Machine-learning estimates, not calculations

ML-predicted HSE06 run on 4H-SiC (P63mc), first-neighbour pair formed by one C atom in place of a host Si atom and a single Na atom replacing Si (remark: shallow levels aren't counted) finished: +1/0 ionization level above the VBM = 0.35 eV
ML-hybrid DFT (HSE06) run on 2H-WS2 (P6_3/mmc), complex formed by substitutional Be on the W site and interstitial vanadium (remark: shallow levels aren't counted) finished: charge-state transition level (1-/2-) referenced to the VBM = 1.5 eV
surrogate HSE06 run on silicon, N_i-Na_i pair (remark: shallow levels aren't counted) finished: ε(+1/0) − E_V = 0.26 eV
ML-predicted HSE06 run on m-HfO2, Sc on the Hf site paired with a Ta atom occupying a Hf site (remark: shallow levels aren't counted) finished: position of the 0/-1 level above the VBM = 4.79 eV
estimated HSE06 run on monoclinic Ga2O3, As replacing an O atom next to Li replacing a Ga atom (remark: shallow levels aren't counted) finished: +5/+4 charge-state transition energy above the VBM = 1.3 eV
surrogate HSE06 run on HfSiO4 (I41/amd), B_Si-Na_Hf pair (remark: shallow levels aren't counted) finished: energy of the -1/-2 transition above the valence band top = 1.6 eV
ML-predicted HSE06 run on low quartz (SiO2), Na substituting for Si beside B at a Si site (remark: shallow levels aren't counted) finished: transition level above valence band (-1/-2) = 3.25 eV
estimated HSE06 run on Hf0.5Zr0.5O2 in hafnia's polar orthorhombic form, with Hf and Zr in alternate (001) planes, Ca_Hf-Ti_Zr complex (remark: shallow levels aren't counted) finished: energy of the 0/-2 transition above the valence band top = 1.21 eV
ML-predicted HSE06 run on wurtzite AlN, complex of an As_N substitution and As replacing a N atom (remark: shallow levels aren't counted) finished: +3/+2 level relative to the VBM = 0.29 eV
ML-estimated HSE06 run on zinc-blende BAs, Al_B substitution next to N replacing an As atom (remark: shallow levels aren't counted) finished: location of ε(0/-1) above the valence band edge = 1.64 eV
estimated HSE06 run on wurtzite GaN, In_Ga-V_Ga complex (remark: shallow levels aren't counted) finished: energy of the -2/-3 transition above the valence band top = 2.25 eV
estimated HSE06 run on BN (F-43m), Cl occupying one N site with substitutional Li on the B site as its nearest neighbour (remark: shallow levels aren't counted) finished: transition level above valence band (+2/+1) = 0.07 eV
ML-estimated HSE06 run on zinc-blende ZnTe, P on Te's site next to Si on Te's site (remark: shallow levels aren't counted) finished: -1/-3 ionization level above the VBM = 1.04 eV
surrogate HSE06 run on sinoite (Si2N2O), complex of Zn at a Si site and the N vacancy (remark: shallow levels aren't counted) finished: +2/+1 thermodynamic level (from VBM) = 0.51 eV
ML-estimated HSE06 run on zincite (ZnO), nearest-neighbour pair of one Si atom in place of a host Zn atom and a single Re atom replacing Zn (remark: shallow levels aren't counted) finished: transition level for +5/+4 relative to the VBM = 0.55 eV
surrogate HSE06 run on theta-Al2O3 (C2/m), As_O substitutional defect paired with Cr at an interstitial site at nearest-neighbour distance (remark: shallow levels aren't counted) finished: transition level above valence band (+5/+4) = 0.24 eV
ML-predicted HSE06 run on monoclinic ZrO2 (P21/c), Cl_O-Mo_Zr complex (remark: shallow levels aren't counted) finished: thermodynamic -1/-2 level above the valence band = 5.01 eV
estimated HSE06 run on rhombohedral LaAlO3 (R-3c), Ge substituting for La paired with substitutional Y on the Al sublattice (remark: shallow levels aren't counted) finished: E(-1/-3) − E_VBM = 4.9 eV
surrogate HSE06 run on diamond (C), nearest-neighbour pair of an interstitial Mn atom and Ge at a site normally held by C (remark: shallow levels aren't counted) finished: +1/0 thermodynamic level (from VBM) = 3.91 eV
ML-predicted HSE06 run on zinc-blende InP, O on P's site next to a vacancy of In (remark: shallow levels aren't counted) finished: ε(0/-1) − E_V = 0.43 eV
ML-HSE06 run on rutile GeO2 (P42/mnm), complex of substitutional silver on the germanium sublattice and a vacancy on the germanium site (remark: shallow levels aren't counted) finished: thermodynamic +1/0 level above the valence band = 0.57 eV
ML-predicted HSE06 run on beta-Si3N4, Li on Si's site next to interstitial O (remark: shallow levels aren't counted) finished: -1/-2 charge-state transition energy above the VBM = 2.15 eV
ML-estimated HSE06 run on wurtzite BeO (P63mc), Hf_Be substitution next to Zr substituting for Be (remark: shallow levels aren't counted) finished: thermodynamic charge transition level (-3/-4) from the valence band = 9.39 eV
ML-predicted HSE run on MgO (#225), pair made of vanadium in an interstitial position and a substitutional Ga impurity at the Mg site (remark: shallow levels aren't counted) finished: (0/-) acceptor level above the valence band = 6.05 eV